Within ML-r2SCAN meta-GGA, the (11-20) surface of Ti6NH (P-31c) is found to have a work function Φ of 3.50 eV.
Within ML-r2SCAN meta-GGA, the (30-32) surface of YPtTl (P-62m) is found to have a work function Φ of 3.72 eV.